# Estimates from a network trained on simulations (not first-principles results)

Within ML-r2SCAN, Zn3Fe2Al4Te12 (P1) is found to have a maximum longitudinal piezoelectric strain constant of 2.8 pC/N. BaNiC2 (Amm2) was studied in ML-r2SCAN, where its maximum longitudinal piezoelectric strain constant equals 3.3 pC/N. CdGaScTeSe3 (P1) was studied in ML-r²SCAN+rVV10 and r²SCAN, where its maximum longitudinal piezoelectric strain constant equals 5.7 pC/N. Within ML-r2SCAN, AgSr2AlS4 (I-42m) is found to have a maximum longitudinal piezoelectric strain constant of 8.4 pC/N. Within ML-r²SCAN+rVV10 and r²SCAN, K(NH3)2NH2 (C222_1) is found to have a maximum longitudinal piezoelectric strain constant of 1.3 pC/N. ordered ZnTe0.25Se0.5S0.25 (I-42m) was studied in ML-r²SCAN+rVV10 and r²SCAN, where its maximum longitudinal piezoelectric strain constant equals 0.1 pC/N. AgZn2BS4 (I-42m) was studied in ML-r2SCAN, where its maximum longitudinal piezoelectric strain constant equals 1.7 pC/N. MgZrO3 (R3c) was studied in ML-r2SCAN, where its maximum longitudinal piezoelectric strain constant equals 3.8 pC/N. Within ML-r2SCAN, VReGe (F-43m) is found to have a maximum longitudinal piezoelectric strain constant of 3.3 pC/N. CrPbMoO6 (P4_2nm) was studied in ML-r²SCAN+U and HSE06, where its maximum longitudinal piezoelectric strain constant equals 3.4 pC/N. ordered Zn0.25Mg0.75O (I-42m) was studied in ML-r2SCAN, where its maximum longitudinal piezoelectric strain constant equals 6.9 pC/N. Ca3Y4O9 (R3) was studied in ML-r2SCAN, where its maximum longitudinal piezoelectric strain constant equals 6.1 pC/N. Within ML-r²SCAN+U and HSE06, SrCaHgGaO5 (C2) is found to have a maximum longitudinal piezoelectric strain constant of 6.3 pC/N. Na2NbGa2Rh9O20 (F-43m) was studied in ML-r2SCAN, where its maximum longitudinal piezoelectric strain constant equals 2.0 pC/N. Within ML-r2SCAN, Ba5(BiO3)3Br (C222_1) is found to have a maximum longitudinal piezoelectric strain constant of 1.4 pC/N. NH4Ca2(YO3)F2 (R3) was studied in ML-r²SCAN+rVV10 and r²SCAN, where its maximum longitudinal piezoelectric strain constant equals 9.1 pC/N. Within ML-r²SCAN and HSE06, Ba2Mg(PO4)2 (P1) is found to have a maximum longitudinal piezoelectric strain constant of 3.2 pC/N. Within ML-r²SCAN+U and HSE06, CuCoIn4O8 (F-43m) is found to have a maximum longitudinal piezoelectric strain constant of 1.5 pC/N. Cu2Mg(VO4)2 (P1) was studied in ML-r²SCAN and HSE06, where its maximum longitudinal piezoelectric strain constant equals 4.0 pC/N. Within ML-r²SCAN+rVV10 and r²SCAN, ScInGeS4 (P2_1) is found to have a maximum longitudinal piezoelectric strain constant of 5.3 pC/N. Rb4CaV5O15Cl (P4) was studied in ML-r2SCAN, where its maximum longitudinal piezoelectric strain constant equals 22.7 pC/N. LaAlP2 (R3m) was studied in ML-r2SCAN, where its maximum longitudinal piezoelectric strain constant equals 12.5 pC/N. Eu7Br2F12 (P-6) was studied in ML-r²SCAN and HSE06, where its maximum longitudinal piezoelectric strain constant equals 4.1 pC/N. MgMn3Te4 (P-4m2) was studied in ML-r²SCAN+rVV10 and PBEsol+U, where its maximum longitudinal piezoelectric strain constant equals 2.6 pC/N.